Properties predicted by machine learning (not first-principles results)

With ML-DFT (r2SCAN), we obtain for YRh2Ge2 (C2/m, #12) a lowest plasmon excitation energy of 16.7 eV.
Calculations on Mg2TaZnGa2 (Fmmm, #69) with ML-DFT (r2SCAN) yield a lowest plasmon excitation energy of 14.8 eV.
With ML-DFT (r2SCAN), we obtain for ScNbRu2 (P4/mmm) a lowest plasmon excitation energy of 11.3 eV.
With ML-DFT (r2SCAN), we obtain for Sr2NiPt3Pb4 (P-4m2, #115) a lowest plasmon excitation energy of 11.5 eV.
With ML-DFT (r2SCAN), we obtain for FeNbW2 (P4/mmm) a lowest plasmon excitation energy of 19.5 eV.
With ML-DFT (r2SCAN), we obtain for Sr3CIn3Al2 (P-62m) a lowest plasmon excitation energy of 11.6 eV.
With ML-r2SCAN+rVV10, we obtain for La4Ge2Se (R-3m) a lowest plasmon excitation energy of 12.0 eV.
With ML-DFT (r2SCAN), we obtain for La3Mn2Sn3 (Cmcm, #63) a lowest plasmon excitation energy of 12.8 eV.
With ML-DFT (r2SCAN), we obtain for Ta2Ni3Al2 (C2/m) a lowest plasmon excitation energy of 18.7 eV.
With ML-DFT (r2SCAN), we obtain for ZrCr3Sn2Ge2 (P63/mmc, #194) a lowest plasmon excitation energy of 16.7 eV.
Calculations on Ba2CaFeGe2Pd2 (P-4m2, #115) with ML-DFT (r2SCAN) yield a lowest plasmon excitation energy of 10.9 eV.
With ML-DFT (r2SCAN), we obtain for Nb4InSb2 (I4/mcm, #140) a lowest plasmon excitation energy of 18.4 eV.
Calculations on Rb2SrYSi2Ni2 (P-3m1, #164) with ML-r2SCAN+rVV10 yield a lowest plasmon excitation energy of 9.7 eV.
Calculations on Yb4Rh7Ge6 (P6/mmm, #191) with ML-DFT (r2SCAN) yield a lowest plasmon excitation energy of 17.1 eV.
Calculations on Sr3Zn16SnPt8 (Pmma) with ML-DFT (r2SCAN) yield a lowest plasmon excitation energy of 12.4 eV.
Calculations on ZrNiCu5 (P4/mmm) with ML-DFT (r2SCAN) yield a lowest plasmon excitation energy of 13.0 eV.
With ML-DFT (r2SCAN), we obtain for La7TiGe15 (P-3m1) a lowest plasmon excitation energy of 14.2 eV.
Calculations on Cu5Ni4Zr (P4/mmm, #123) with ML-DFT (r2SCAN) yield a lowest plasmon excitation energy of 12.0 eV.
Calculations on V2FeIr (P4/mmm, #123) with ML-DFT (r2SCAN) yield a lowest plasmon excitation energy of 12.8 eV.
With ML-DFT (r2SCAN), we obtain for Sc6Ge3B2Mo4Ir15 (Cmm2, #35) a lowest plasmon excitation energy of 17.9 eV.
Calculations on Ca2Mg3AsSn4 (P-4m2, #115) with ML-DFT (r2SCAN) yield a lowest plasmon excitation energy of 12.6 eV.
With ML-DFT (r2SCAN), we obtain for Zr3In5Si4Ir4Pd3 (Fmm2, #42) a lowest plasmon excitation energy of 16.7 eV.
Calculations on Y7Rh2Pd2 (Imm2, #44) with ML-DFT (r2SCAN) yield a lowest plasmon excitation energy of 11.6 eV.
With ML-DFT (r2SCAN), we obtain for BaSi4As2 (R-3m, #166) a lowest plasmon excitation energy of 14.2 eV.